Crystal; Space group; Case; Functional; Remark; Result
amorphous Y41Si32Ta27 oxide; -; -; ML-r2SCAN; a learned potential made the glass; formation energy -3.3 eV/atom
BaSr3GeN4; Cm, monoclinic; (010) surface; ML-r2SCAN; -; surface formation energy 0.8 J/m^2